Estimated by a model fitted to DFT

{"compound": "zircon-type HfSiO4", "system": "vacant silicon site paired with silicon-site indium", "method": "ML-HSE06", "remark": "shallow levels aren't counted", "transition level ε(+1/0) measured from the VBM [eV]": 0.79}
{"compound": "cubic BAs", "system": "oxygen in an interstitial position paired with arsenic-site fluorine", "method": "ML-HSE06", "remark": "shallow levels aren't counted", "transition level ε(+2/+1) measured from the VBM [eV]": 0.32}
{"compound": "HfO2", "space_group": "Pca21", "system": "hafnium-site yttrium paired with oxygen-site sulfur", "method": "surrogate HSE06", "remark": "shallow levels aren't counted", "transition level ε(+3/+1) measured from the VBM [eV]": 1.6}
{"compound": "4H-SiC", "system": "carbon-site fluorine paired with silicon-site chlorine", "method": "ML-HSE06", "remark": "shallow levels aren't counted", "transition level ε(+3/+2) measured from the VBM [eV]": 0.57}
{"compound": "alpha-Al2O3", "space_group": "R-3c", "system": "Ge on Al's site next to interstitial C", "method": "surrogate HSE06", "remark": "shallow levels aren't counted", "transition level ε(−2/−3) measured from the VBM [eV]": 6.37}
{"compound": "tungstenite (WS2)", "space_group": "P63/mmc", "system": "hydrogen in an interstitial position paired with tungsten-site hafnium", "method": "surrogate HSE06", "remark": "shallow levels aren't counted", "transition level ε(0/−1) measured from the VBM [eV]": 0.06}
{"compound": "hexagonal La2O3", "space_group": "P-3m1", "system": "Na on La's site next to a vacancy of O", "method": "estimated HSE06", "remark": "shallow levels aren't counted", "transition level ε(−1/−2) measured from the VBM [eV]": 4.63}
{"compound": "2H-WSe2", "space_group": "P63/mmc", "system": "Al on W's site next to interstitial F", "method": "ML-estimated HSE06", "remark": "shallow levels aren't counted", "transition level ε(−2/−3) measured from the VBM [eV]": 1.08}
{"compound": "alpha-SnO", "system": "tin-site zinc paired with tin-site strontium", "method": "ML-HSE06", "remark": "shallow levels aren't counted", "transition level ε(−1/−2) measured from the VBM [eV]": 0.49}
{"compound": "zinc-blende InP", "space_group": "F-43m", "system": "C on P's site next to Ga on P's site", "method": "surrogate HSE06", "remark": "shallow levels aren't counted", "transition level ε(−1/−2) measured from the VBM [eV]": 1.16}
{"compound": "BN", "space_group": "F-43m", "system": "As on B's site next to interstitial H", "method": "estimated HSE06", "remark": "shallow levels aren't counted", "transition level ε(+3/+1) measured from the VBM [eV]": 1.6}
{"compound": "anatase TiO2", "system": "fluorine in an interstitial position paired with titanium-site molybdenum", "method": "estimated HSE06", "remark": "shallow levels aren't counted", "transition level ε(+2/+1) measured from the VBM [eV]": 0.83}
{"compound": "beta-Si3N4", "space_group": "P63/m", "system": "Ga on N's site next to interstitial O", "method": "ML-HSE06", "remark": "shallow levels aren't counted", "transition level ε(−2/−4) measured from the VBM [eV]": 5.46}
{"compound": "GaN", "system": "nitrogen-site iodine paired with gallium-site germanium", "method": "ML-estimated HSE06", "remark": "shallow levels aren't counted", "transition level ε(+3/+1) measured from the VBM [eV]": 2.17}
{"compound": "Si", "system": "silicon self-interstitial paired with manganese in an interstitial position", "method": "ML-HSE06", "remark": "shallow levels aren't counted", "transition level ε(0/−1) measured from the VBM [eV]": 1.13}
{"compound": "ordered Hf0.5Zr0.5O2", "space_group": "Pc", "system": "hafnium-site scandium paired with zirconium-site phosphorus, an ordered alloy", "method": "ML-predicted HSE06", "remark": "shallow levels aren't counted", "transition level ε(0/−2) measured from the VBM [eV]": 4.47}
{"compound": "quartz (SiO2)", "space_group": "P3221", "system": "nitrogen in an interstitial position paired with silicon-site boron", "method": "ML-estimated HSE06", "remark": "shallow levels aren't counted", "transition level ε(+2/+1) measured from the VBM [eV]": 0.42}
{"compound": "MgO", "space_group": "Fm-3m", "system": "C on O's site next to interstitial Fe", "method": "estimated HSE06", "remark": "shallow levels aren't counted", "transition level ε(+7/+6) measured from the VBM [eV]": 0.52}
{"compound": "CuAu-I ordered In0.5Ga0.5As", "system": "gallium-site zinc paired with an indium-on-arsenic antisite, an ordered alloy", "method": "estimated HSE06", "remark": "shallow levels aren't counted", "transition level ε(0/−1) measured from the VBM [eV]": 0.56}
{"compound": "Cu2O", "space_group": "Pn-3m", "system": "oxygen-site fluorine paired with oxygen-site fluorine", "method": "surrogate HSE06", "remark": "shallow levels aren't counted", "transition level ε(0/−1) measured from the VBM [eV]": 1.4}
{"compound": "monoclinic ZrO2", "space_group": "P21/c", "system": "zirconium-site indium paired with zirconium-site hafnium", "method": "ML-predicted HSE06", "remark": "shallow levels aren't counted", "transition level ε(0/−1) measured from the VBM [eV]": 0.57}
{"compound": "wurtzite BeO", "space_group": "P63mc", "system": "oxygen-site silicon paired with beryllium-site indium", "method": "ML-estimated HSE06", "remark": "shallow levels aren't counted", "transition level ε(+5/+4) measured from the VBM [eV]": 1.43}
{"compound": "zinc-blende AlAs", "space_group": "F-43m", "system": "Mg on Al's site next to Na on Al's site", "method": "ML-HSE06", "remark": "shallow levels aren't counted", "transition level ε(−1/−2) measured from the VBM [eV]": 0.8}
{"compound": "GaAs", "system": "gallium-site yttrium paired with arsenic-site fluorine", "method": "ML-HSE06", "remark": "shallow levels aren't counted", "transition level ε(+2/+1) measured from the VBM [eV]": 0.62}
{"compound": "AlN", "system": "nitrogen self-interstitial paired with nitrogen-site iodine", "method": "ML-estimated HSE06", "remark": "shallow levels aren't counted", "transition level ε(−1/−3) measured from the VBM [eV]": 5.47}
{"compound": "bixbyite In2O3", "system": "vanadium in an interstitial position paired with indium-site gallium", "method": "ML-estimated HSE06", "remark": "shallow levels aren't counted", "transition level ε(+2/+1) measured from the VBM [eV]": 2.36}
{"compound": "zinc-blende CdTe", "space_group": "F-43m", "system": "As on Te's site next to interstitial Fe", "method": "ML-estimated HSE06", "remark": "shallow levels aren't counted", "transition level ε(0/−1) measured from the VBM [eV]": 1.33}
{"compound": "zincblende Si0.5Ge0.5", "system": "germanium-site tin paired with silicon-site bromine, an ordered alloy", "method": "ML-estimated HSE06", "remark": "shallow levels aren't counted", "transition level ε(0/−1) measured from the VBM [eV]": 0.99}
{"compound": "monoclinic Ga2O3", "system": "oxygen self-interstitial paired with fluorine in an interstitial position", "method": "estimated HSE06", "remark": "shallow levels aren't counted", "transition level ε(0/−1) measured from the VBM [eV]": 1.96}
{"compound": "cubic diamond (C)", "system": "substitutional zirconium atom paired with a substitutional nitrogen atom", "method": "surrogate HSE06", "remark": "shallow levels aren't counted", "transition level ε(0/−1) measured from the VBM [eV]": 3.95}
{"compound": "cubic Y2O3", "system": "yttrium-site tungsten paired with yttrium-site sodium", "method": "ML-estimated HSE06", "remark": "shallow levels aren't counted", "transition level ε(+1/0) measured from the VBM [eV]": 2.86}
{"compound": "diamond-cubic Ge", "space_group": "Fd-3m", "system": "Ga on Ge's site next to interstitial N", "method": "ML-estimated HSE06", "remark": "shallow levels aren't counted", "transition level ε(0/−1) measured from the VBM [eV]": 0.7}